Estimated by a model fitted to DFT

When Pm-3m NbO(100) on P63mc CdS(10-10) is calculated with estimated r²SCAN+rVV10 (remark: this method failed a lab check: work of separation), the work of separation is 1.68 J/m². We ran estimated r²SCAN+rVV10 on the ErSb(100) [Fm-3m]/RuO2(110) [P4_2/mnm] interface and found that its work of separation is 2.49 J/m².